Estimated by a model fitted to DFT

Calculations on NbIr(100) on NbIr3(110) with ML-r²SCAN+rVV10 yield an interfacial work of separation of 7.21 J m⁻².
Calculations on Bi2O2Te(101) on LiBr(100) with ML-r²SCAN+rVV10 yield an interfacial work of separation of 0.32 J m⁻².
Calculations on Im-3m Ta(110) on F-43m LiZnN(100) with ML-r²SCAN+rVV10 (remark: this method failed a lab check: work of separation) yield an interfacial work of separation of 2.46 J m⁻².
Calculations on OsSb2(010) on ScNiBi(110) with ML-r²SCAN+rVV10 yield an interfacial work of separation of 1.84 J m⁻².
Calculations on Pm-3m MgPd(110) on P3221 SiO2(10-11) with ML-r²SCAN+rVV10 (remark: this method failed a lab check: work of separation) yield an interfacial work of separation of 2.4 J m⁻².
Calculations on TiB2(0001) on PtF4(100) with ML-r²SCAN+rVV10 (remark: this method failed a lab check: work of separation) yield an interfacial work of separation of 6.88 J m⁻².
Calculations on CuAu(101)/Ti-terminated Ti2AlN(0001) with ML-r²SCAN+rVV10 (remark: this method has passed no lab check, and failed one on pairs that react) yield an interfacial work of separation of 4.33 J m⁻².
Calculations on MgPd(100) on RbBr(110) with ML-r²SCAN+rVV10 (remark: this method failed a lab check: work of separation) yield an interfacial work of separation of 0.57 J m⁻².
With ML-r²SCAN+rVV10, we obtain for YPt3(100) on hexagonal C(0001) an interfacial work of separation of 0.67 J m⁻².
With ML-r²SCAN+rVV10, we obtain for ZrSi2(001) on cubic ZnS(110) (remark: this method failed a lab check: work of separation) an interfacial work of separation of 0.92 J m⁻².
With ML-r²SCAN+rVV10, we obtain for Al(100) on PtGe(011) an interfacial work of separation of 2.19 J m⁻².
Calculations on Pt(111) on GeSe(100) with ML-r²SCAN+rVV10 (remark: this method failed a lab check: work of separation) yield an interfacial work of separation of 1.81 J m⁻².
With ML-r²SCAN+rVV10, we obtain for Bi(01-12) on Mg2Si(110) (remark: this method failed a lab check: work of separation) an interfacial work of separation of 0.96 J m⁻².
Calculations on MoO3(100) on GeSe(001) with ML-r²SCAN+rVV10 yield an interfacial work of separation of 0.26 J m⁻².
With ML-r²SCAN+rVV10, we obtain for HfIr3(100) on Ca2PI(10-14) (remark: this method failed a lab check: work of separation) an interfacial work of separation of 2.19 J m⁻².
Calculations on Pd(100) on Ni3Se2(11-20) with ML-r²SCAN+rVV10 yield an interfacial work of separation of 3.17 J m⁻².